Surrogate-model predictions

| compound | method | remark | work per unit area to separate the interface into two free surfaces [J/m2] |
|---|---|---|---|
| P6/mmm TiB2(10-11) on Imma BaAg2(121) | ML-estimated r2SCAN+rVV10 | - | 1.75 |
| tetragonal BaTiO3(100)/mullite-type Bi2Al4O9(001) | ML-estimated r2SCAN+rVV10 | - | 0.96 |
| cubic Ca(100)/bcc Cr(110) | ML-estimated r2SCAN+rVV10 | - | 2.14 |
| Cmcm CrB(111) on P41212 SiO2(100) | ML-estimated r2SCAN+rVV10 | this method failed a lab check: work of separation | 2.13 |
| cubic BaNbO3(111)/cubic SrTl(111) | ML-estimated r2SCAN+rVV10 | - | 1.99 |
| cubic LuPd(110)/cubic Li2Te(110) | ML-estimated r2SCAN+rVV10 | this method failed a lab check: work of separation | 1.12 |
| hexagonal NiSb(10-10)/CsCl-type TiRe(100) | ML-estimated r2SCAN+rVV10 | - | 3.17 |
| tetragonal Ti5Se4(100)/orthorhombic Fe3Al2Si4(010) | ML-estimated r2SCAN+rVV10 | - | 2.12 |